# ML estimates for real and hypothetical materials

Q: What does ML-r²SCAN+rVV10 give for Ir(001) on PbF2(110) (fluorite structure)?
A: The spacing is 2.16 Å.

Task: estimate the ML-r²SCAN+rVV10 result for Mo (110)/LaPO4 (010).
Answer: spacing 1.93 Å

Q: What does ML-r²SCAN+rVV10 give for Ta (110)/Nb2C (01−12)?
A: The spacing is 1.90 Å.

Q: What does ML-r²SCAN+rVV10 give for Rh (111)/TiB (101)?
A: The spacing is 1.55 Å.